Estimates, from a fitted model

# ML-estimated elastic constant C44 [gigapascals]; ML-estimated formation enthalpy [eV/atom]; ML-estimated thermal conductivity [W m⁻¹ K⁻¹]; ML-estimated atomic volume Ω [Å³ per atom]; ML-estimated Debye θ [K]
RbPI$_6$: 6.0, -0.47, 0.55, 43, 95
Co$_{0.3}$Rh$_{0.7}$: 147, 0.02, 90, 13.1, 450
Ti0.9V0.1Se2: 14.2, -1.15, 2.60, 21, 230
Mo$_{4.3}$Ni$_{0.7}$Si$_3$: 129, -0.44, 12.4, 13.8, 510
In$_3$Sc$_{0.88}$Ti$_{0.12}$: 25.3, -0.41, 41.8, 22, 200